Throughout this document, values are a machine-learned model's estimates of what the named functional would produce, not calculations or measurements. Some random noise has been added.

For reference, the estimated r2SCAN+rVV10 work of separation for Cu(111) on TaN-ended TaN(11-21) (ε-TaN structure) with F at a coverage of 0.17 ML trapped beneath the film (remark: this method has passed no lab check, and failed one on pairs that react) is 1.53 J/m².
The estimated r2SCAN+rVV10 value of the work of adhesion (energy per area to part the interface into relaxed surfaces, leaving the impurity where the energy is lower) for the Ru(0001)/Nb2O5(111) (B-type pentoxide structure) interface after the addition of B impurities at 2.0e14 cm⁻² (remark: this method failed a lab check: a work of adhesion's change between two substrates) is 1.8 J/m2.
As for the Ta(110)/TiN(001) (rock salt structure) junction incorporating 9.0e14 atoms/cm² of F (remark: this method has passed no lab check, and failed one on pairs that react), the relaxed adhesion energy (work per area to split the interface, minimized over which surface keeps the impurity) with estimated r2SCAN+rVV10 comes out at 1.1 J/m².
As for B-ended aluminium diboride-type TaB2(0001) coated with In(101), with 10.8 atoms/nm² of H at the boundary (remark: this method has passed no lab check, and failed one on pairs that react), the relaxed work of adhesion with estimated r2SCAN+rVV10 comes out at about 0.83 J/m².
At the estimated r2SCAN level, the relaxed separation work (lower of the values for leaving the impurity on the film or on the substrate) for a film of Au(001) on SiO2(101) (α-cristobalite structure) with 1.1e15 Mg atoms per square centimetre at the interface (remark: not checked against measurements) is 0.4 J/m2.
The value we adopt for the estimated r2SCAN+rVV10 interfacial work of separation (both surfaces relaxed, impurity retained by the one that binds it more strongly) of Fe(110) on rock salt-type TiN(001) with 0.70 ML of O where the two meet (remark: this method has passed no lab check, and failed one on pairs that react) is 1.9 J/m².
The estimated r2SCAN number for the work of separation (relaxed separated slabs minus the joined interface, per unit area, with the impurity on its preferred side) of Ir(111) on CeO2(111) (fluorite structure) with an amount of C equivalent to 0.77 ML between them (remark: not checked against measurements) is 1.0 J/m2.
The short answer is that the estimated r2SCAN+rVV10 relaxed film-substrate work of separation for the Sn(100)/SiC(11-20) (4H structure) boundary decorated with 5.6e14 Zr atoms per square centimetre (remark: this method failed its lab check) is 2.38 J/m².
For YTaO4(010) (M′-fergusonite structure) covered first with O at 0.86 monolayer coverage and then with Pd(001) (remark: not checked against measurements), estimated r2SCAN gives the interfacial work of separation as about 0.1 J/m².
For an interface holding B at 0.58 monolayer coverage between Tl(0001) and KBr(001) (rock salt structure) (remark: this method failed a lab check: a work of adhesion's change between two substrates), we find the estimated r2SCAN+rVV10 relaxed work of separation to be about 0.05 J/m².
